Approximate values: calculated results with some random noise added.

The approximate HSE06 data give the binding energy E_b ((N_C-S_C)^{2+} from N_C^{+} + S_C^{+}, positive = bound) for N on C's site next to S on C's site in C (Fd-3m) as about 0.27 eV.
We report the approximate r²SCAN+rVV10 ideal work of separation for monoclinic CaGa4O7(20-1)/hexagonal BaAgP(0001) as 2.24 J m⁻².
System: the H_i-V_O complex in θ-alumina (remark: the atom fills the vacancy); functional: approximate HSE06; (+/−) CTL above the VBM: about 6.24 eV.
The segregation energy from bulk Al0.25Ga0.75N obtained with approximate r2SCAN for Sc in place of Al or Ga at the interface of Al0.25Ga0.75N on GaN(0001) (2.85×10¹⁴ per cm²) is 0.09 eV.
The value we adopt for the approximate PBE0 (3+/2+) CTL above the VBM of the Cu_i-Ca_Al complex in α-alumina (remark: Ca_Al–Cu_i(+3) may not be converged) is 0.33 eV.
Our approximate HSE06 estimate of the metastable (2+/+) CTL above the VBM for the V_O-Mg_Zn complex in InGaZnO4 (IGZO) (P2/m, an ordered alloy) is 2.28 eV.
